- amorphous Hf70C16Al14 oxynitride with 50% N: ML-r2SCAN+rVV10 (remark: a learned potential made the glass) energy of formation -2.47 eV per atom